ML estimates for real and hypothetical materials:

| Crystal | Symmetry | System | Theory | Remark | Formation energy with the Fermi level at midgap [eV] |
|---|---|---|---|---|---|
| RbBaHgBi | F4̄3m | Vac_{Ba} center, in the growth that favours it most | ML-r2SCAN with HSE06 band edges | further charges may be stable | 0.86 |